Values estimated by a neural network for real and hypothetical materials

With ML-r2SCAN, we obtain for Gd2BiAs in P63/mmc a shear modulus of elasticity of 40.1 GPa.

With ML-r2SCAN, we obtain for CaYGa₃ in Cmcm a bulk elastic modulus of 61 GPa.

Calculations on the (001) surface of ZrTiZn in P4/nmm with ML-r2SCAN yield a r2SCAN-calculated oxygen adsorption energy ΔE_O of -3.06 eV.

Calculations on the (110) facet of Y₄CoAg in C2/c with ML-r2SCAN yield a work function Φ of 2.95 eV.